cubic ordered ZnTe$_{0.75}$S$_{0.25}$ in P-43m, diffusion of interstitial S, path: the easiest; ML-HSE06 on a learned potential's paths; migration barrier: 0.7 eV
monoclinic CaCrO$_4$ in P2$_1$/c, Ca diffusion via vacancies, ion charge: 2, path: the easiest; ML-r2SCAN on a learned potential's paths; migration barrier: 1.6 eV
trigonal BaHfWO$_6$ in P-31c, Ba diffusion via vacancies, ion charge: 2, path: the easiest; ML-HSE06 on a learned potential's paths; migration barrier: 2.0 eV
orthorhombic Nd$_2$Co$_3$Al$_9$ in Cmcm, diffusion of interstitial Co, path: the easiest; ML-r2SCAN on a learned potential's paths; migration barrier: 1.0 eV
monoclinic BaGa$_4$O$_7$ in C2/c, Ba diffusion via vacancies, ion charge: 2, path: the easiest; ML-r2SCAN on a learned potential's paths; migration barrier: 3.0 eV
CsMnSb in Cm, Cs migration by the vacancy mechanism, charge: 3, path: the easiest; ML-r2SCAN+rVV10 on a learned potential's paths; migration barrier: 0.4 eV
Sc2MgZr4 in Cmmm, Sc migration by the interstitial mechanism, path: the easiest; ML-r2SCAN on a learned potential's paths; migration barrier: 0.4 eV
monoclinic Li$_5$PaO$_5$ in C2/m, Pa diffusion via vacancies, ion charge: 3, path: the easiest; ML-HSE06 on a learned potential's paths; migration barrier: 2.7 eV
Nd2O3 in Ia-3, O migration by the vacancy mechanism, charge: -2, path: the easiest; ML-HSE06 on a learned potential's paths; migration barrier: 0.9 eV
triclinic Zr$_4$Mo$_7$SeO$_{32}$ in P1, Zr diffusion via vacancies, ion charge: 2, path: the easiest; ML-HSE06 on a learned potential's paths; migration barrier: 2.4 eV
tetragonal BaCu$_2$Se$_2$ in I4/mmm, Ba diffusion via vacancies, ion charge: 1, path: the easiest; ML-HSE06 on a learned potential's paths; migration barrier: 1.2 eV
tetragonal Cs$_3$InGa$_8$ in I-4m2, In diffusion via vacancies, ion charge: 2, path: the easiest; ML-r2SCAN on a learned potential's paths; migration barrier: 1.3 eV
monoclinic ordered Sr$_{0.75}$Ca$_{0.25}$V$_2$O$_4$ in P2/c, diffusion of interstitial Sr, ion charge: 2, path: the easiest; ML-HSE06 on a learned potential's paths; migration barrier: 1.1 eV
TiAg in P4/nmm, Ti migration by the vacancy mechanism, path: the easiest; ML-r2SCAN+rVV10 on a learned potential's paths; migration barrier: 1.0 eV
hexagonal TiW$_2$AlC$_2$ in P6$_3$/mmc, diffusion of interstitial Al, path: the easiest; ML-r2SCAN on a learned potential's paths; migration barrier: 0.2 eV
rhombohedral Ti$_2$GaC in R3m, C diffusion via vacancies, path: the easiest; ML-r2SCAN on a learned potential's paths; migration barrier: 3.5 eV
triclinic ordered Ga$_{2.5}$Al$_{1.5}$F$_{11}$ in P1, diffusion of interstitial F, ion charge: -1, path: the easiest; ML-r2SCAN+rVV10 on a learned potential's paths; migration barrier: 0.4 eV
Mg2CdSSe2 in Cmc21, Se migration by the interstitial mechanism, path: the easiest; ML-r2SCAN+rVV10 on a learned potential's paths; migration barrier: 0.5 eV
orthorhombic CoTe in Pnma, diffusion of interstitial Co, ion charge: 2, path: the easiest; ML-HSE06 on a learned potential's paths; migration barrier: 0.6 eV
tetragonal Zn$_2$HgSnS$_4$ in I-42m, diffusion of interstitial Zn, ion charge: 1, path: the easiest; ML-r2SCAN on a learned potential's paths; migration barrier: 0.6 eV
AuMo2CO2 in P-6m2, O migration by the vacancy mechanism, path: the easiest; ML-r2SCAN on a learned potential's paths; migration barrier: 2.1 eV
trigonal SrTa$_2$O$_6$ in P-31m, diffusion of interstitial O, path: the easiest; ML-HSE06 on a learned potential's paths; migration barrier: 1.2 eV
Zn4O3S in P-43m, S migration by the interstitial mechanism, path: the easiest; ML-r2SCAN on a learned potential's paths; migration barrier: 0.6 eV
cubic BaSe in Fm-3m, diffusion of interstitial Se, path: the easiest; ML-HSE06 on a learned potential's paths; migration barrier: 0.3 eV
orthorhombic Nb$_2$WO$_8$ in Pmmn, diffusion of interstitial Nb, ion charge: 2, path: the easiest; ML-HSE06 on a learned potential's paths; migration barrier: 1.7 eV
monoclinic IrV$_2$O$_7$ in P2$_1$/c, diffusion of interstitial O, path: the easiest; ML-r2SCAN+U on a learned potential's paths; migration barrier: 0.9 eV
tetragonal GaB$_4$As$_5$ in I-4, diffusion of interstitial Ga, ion charge: 3, path: the easiest; ML-HSE06 on a learned potential's paths; migration barrier: 0.7 eV
tetragonal Cr$_3$TiN$_4$ in P-4m2, N diffusion via vacancies, path: the easiest; ML-r2SCAN on a learned potential's paths; migration barrier: 2.2 eV
tetragonal ZnCuO$_2$ in P4/mmm, Zn diffusion via vacancies, ion charge: 2, path: the easiest; ML-r2SCAN on a learned potential's paths; migration barrier: 0.8 eV
monoclinic CaZr$_2$O$_5$ in C2/c, Ca diffusion via vacancies, ion charge: 2, path: the easiest; ML-HSE06 on a learned potential's paths; migration barrier: 2.3 eV
tetragonal ordered Mg$_{0.5}$Zn$_{0.5}$S in P-4m2, diffusion of interstitial Mg, ion charge: 2, path: the easiest; ML-r2SCAN+rVV10 on a learned potential's paths; migration barrier: 0.8 eV
cubic PdZrAlGa in F-43m, diffusion of interstitial Ga, path: the easiest; ML-r2SCAN on a learned potential's paths; migration barrier: 0.3 eV